# Predictions of a model fitted to DFT for known or invented materials (not simulated directly)

With ML-r2SCAN meta-GGA, we obtain for Ca3Rh6Hf2 (Im-3m) a modulus of rigidity of 44.2 GPa.
Calculations on RbKYb2Bi2 (P4mm) with ML-HSE06 hybrid DFT yield an estimated E_gap of 1.43 eV.